Crystal, Functional, Remark, Band offset CBM(second layer) − CBM(first layer) [eV]
Zn0.6875Hg0.3125Se/Al0.75In0.25As (substrate: InP(001)), ML-HSE06 + SOC, this method failed a lab check, 0.87
HgS0.5625Te0.4375/Si0.8125Ge0.1875 on Si0.6875Ge0.3125(001), ML-HSE06 + SOC, this method failed a lab check, 0.68
In0.25Al0.75As/InP on In0.875Al0.125P(001), ML-HSE06 + SOC, this method failed a lab check, -0.53
In0.4375Al0.5Ga0.0625P/GaAs (substrate: GaAs(001)), ML-HSE06 + SOC, this method failed a lab check, -0.11